Machine-learning estimates, not calculations

ZrO2 (P21/c), vacancy-mediated Te diffusion, monoclinic, on O's site, paired with a vacancy of O, charge +2 by surrogate r2SCAN => migration energy 2.69 eV
zinc-blende BAs, Hf_int carrying total charge 0 by estimated r2SCAN => migration barrier 2.48 eV
TiO2, Re interstitial with charge +2, anatase by ML-r2SCAN => hopping barrier for long-range diffusion 1.7 eV
AlN (P63mc), Mo_Al–V_Al pair in charge state -2, wurtzite by ML-r2SCAN => migration barrier 3.01 eV
SiC (P63mc), Mn hopping via vacancies, 4H, on Si's site, paired with a vacancy of Si, charge +3 by ML-r2SCAN => kinetic barrier to long-range diffusion 5.25 eV
germanium, W interstitial in charge state +2 by ML-predicted r2SCAN => energy barrier for diffusion (excluding formation) 1.12 eV
fluorite CaF2, 0 state of Te_F with a neighbouring V_F by ML-predicted HSE06 => hopping barrier for long-range diffusion 2.55 eV
zinc-blende ZnTe, interstitial Br atom carrying total charge -1 by ML-estimated r2SCAN => migration barrier 0.83 eV
SiGe (F-43m), P_int(0), ordered zinc-blende by surrogate r2SCAN => kinetic barrier to long-range diffusion 0.65 eV
garnet Y3Al5O12, interstitial In atom with charge +3 by estimated HSE06 => migration barrier 1.12 eV
WSe2 (P63/mmc), ruthenium migration by the interstitial mechanism, bulk 2H, charge 0 by ML-r2SCAN => kinetic barrier to long-range diffusion 1.42 eV
LaAlO3 (R-3c), interstitial H diffusion, rhombohedral, charge -1 by ML-estimated r2SCAN => migration barrier 1.04 eV
YOF, +3 state of the interstitial Cr atom, rhombohedral by ML-estimated r2SCAN => activation energy for migration 2.29 eV
BN (P63/mmc), migration of interstitial Pt, hexagonal, charge +2 by estimated r2SCAN => migration barrier 0.5 eV
SiO2 (P3221), +2 state of Te_O–V_O pair, α-quartz by ML-predicted r2SCAN => kinetic barrier to long-range diffusion 4.09 eV